Surrogate-model predictions

monoclinic HfO2, Li on Hf's site next to Ni on Hf's site; surrogate HSE06; binding energy (positive if they attract) (Li_Hf(-1) + Ni_Hf(0) → Li_Hf–Ni_Hf(-1)): 1.1 eV
3C-SiC in F-43m, nearest-neighbor pair of a calcium atom occupying a silicon site and arsenic at a carbon site; surrogate HSE06; binding energy (positive if they attract) (As_C(+1) + Ca_Si(-2) → As_C–Ca_Si(-1)): 0.99 eV